Estimates, from a fitted model

Columns: ML-estimated fundamental band gap [electron volts]; ML-estimated ion-clamped dielectric constant
Zn₃P₄Cs₂₀C₄N₂O₁₂ is 2.33 3.47
LiAg0.99Cu0.01ZrS3 is 1.85 7.4
Cs₀.₉₆K₀.₀₄InTe₂ is 2.02 5.5
AgRb₂Cl₃ is 4.46 2.67
Li₂Si₀.₂Ge₀.₈O₃ is 6.08 2.70
CsErZn0.94Hg0.06Se3 is 2.50 5.2
Sr₃CeP₃ is 1.00 8.7
Nd₆SiMo₂O₁₇ is 3.27 4.19
CdPr₂S₄ is 2.31 6.1
La₀.₆Y₀.₄OBr is 5.32 4.21
Na₂ZrF₂Se₂O₆ is 4.73 2.95
Ge₀.₈Si₀.₂WSe₄ is 1.22 9.9
Ba₃Sn₀.₉₉Bi₂.₀₁Se₈ is 0.86 9.8
NaLaGeMo₂O₁₀ is 3.66 3.93
SnOS is 2.41 5.5
Ta₃GdBa₃O₁₂ is 4.42 4.29